Formula & Space group & Case & Theory & Remark & Result \\
\hline
crystalline Nb$_3$Ru/a-ZrO$_2$ interface, with 4.5 O/nm² at the interface & - & - & ML-DFT (r2SCAN) & a learned potential made the glass & unrelaxed work of separation 3.41 J/m² \\
AgMnTaS4 & Imma & (010) surface & ML-DFT (r2SCAN) & - & surface energy 0.41 J/m² \\
CaMg5As4 & P-3m1 & - & ML-DFT (r2SCAN) & - & electronic permittivity 8.4 \\
Fm-3m Ag(111) on P63/mmc LaSeF(0001) & - & - & ML-r2SCAN+rVV10 & this method failed a lab check & work of separation 0.65 J/m² \\
(011) RhNb$_3$ surface & Immm & - & ML-DFT (r2SCAN) & - & work function 3.79 eV \\
CoFe$_8$ & P-3m1 & - & ML-DFT (PBEsol) & - & resistivity at 300 K 9.1 μΩ cm \\
Al$_2$Co$_3$Sc$_3$Te & P4/nmm & - & ML-hybrid DFT (HSE06) & - & predicted band gap 0.00 eV \\
Y$_8$As$_3$PSe$_4$ & R-3m & - & ML-DFT (r2SCAN) & - & predicted band gap 0.00 eV \\
VCo$_2$O$_4$ & P1 & - & ML-r2SCAN+U & - & energy of formation -1.77 eV per atom \\
TlAc$_{2}$PaS$_{6}$ & R3 & sulfur vacancy, Δμ at the growth limit of lowest defect ΔH$_{f}$ & ML-r2SCAN with HSE06 band edges & further charges may be stable & formation energy with Fermi level in mid gap 1.96 eV \\
(010) MnCrSi$_2$O$_6$ surface & C2/c & - & ML-r2SCAN+U & - & ionization potential 5.41 eV \\
Sn$_2$PO$_4$F$_3$ & P1 & - & ML-hybrid DFT (HSE06) & - & electronic permittivity 2.98 \\
CaZn2(AsO4)2 & P4/ncc & Li on O's site & ML-r2SCAN with HSE06 band edges & further charges may be stable & transition level above valence band (0/-1) 3.46 eV \\
MgBaNa$_2$I$_6$ & Pc & - & ML-DFT (r2SCAN) & - & predicted band gap 4.07 eV \\
potassium tantalate/silver niobate heterojunction, strained to AgSbO$_3$ (001) & - & - & an ML model of a dielectric-dependent hybrid with spin–orbit coupling & this method failed a lab check & hole barrier from the first layer into the second -1.03 eV \\
HfCu$_2$O$_4$ & Imma & neutral O vacancy defect, O-rich growth conditions & ML-DFT (r2SCAN) & - & defect formation energy 2.67 eV \\
Ti9O2N4 & C2/m & - & ML-DFT (r2SCAN) & - & plasma frequency 2.73 eV \\
Sn$_6$Nb$_5$Ti$_5$ & Amm2 & neutral Sn vacancy defect, Sn-rich growth conditions & ML-DFT (r2SCAN) & - & defect formation energy 2.81 eV \\
cubic Pd$_3$Sn(110)/cubic titanium nitride (100) & - & - & ML-r2SCAN+rVV10 & this method failed a lab check & work of separation 2.13 J/m² \\
Zn$_2$Tl$_7$K$_7$F$_{24}$ & Ama2 & - & ML-DFT (r2SCAN) & - & predicted band gap 2.71 eV \\
1L-PtS$_2$ in contact with niobium(110) & - & - & ML-r2SCAN+rVV10 with HSE06 band edges & this method failed a lab check & electron barrier 1.89 eV \\
NaKTe & Pnma & I at the Te position & ML-r2SCAN+rVV10 with HSE06 band edges & further charges may be stable & transition level above valence band (+1/0) 2.86 eV \\
ZrAl3V9Ga8 & Cmmm & - & ML-DFT (r2SCAN) & - & resistivity at 300 K 47 μΩ cm \\
amorphous SiO2/HfO2 with an oxide layer of 50% Al and 50% Zr & - & - & ML-DFT (r2SCAN) & a learned potential made the glass; this method failed a lab check; the HfO2 is largely crystalline & threshold shift 0.038 V \\